Estimates, from a fitted model

Columns: ML-estimated volume modulus [GPa]; ML-estimated modulus of rigidity [GPa]; ML-estimated thermal conductivity k [W/(m K)]
LiZn₂ReTe₂O₁₂ = 117, 53, 2.90
CeFeO₃ = 166, 74, 5.6
Ti6N5 (C2/m) = 249, 148, 24.1
Sm₃Si₆N₁₁ (P4bm, tetragonal) = 156, 103, 7.0
Pr₂Pd₂O₇ = 175, 76, 4.36
MnPH5Na4N2O4 = 35.6, 18.9, 1.48
Sc₀.₂₁Ru₂In₁.₇₉ = 167, 68, 14.0
SrFeAsCl = 52, 27.4, 2.29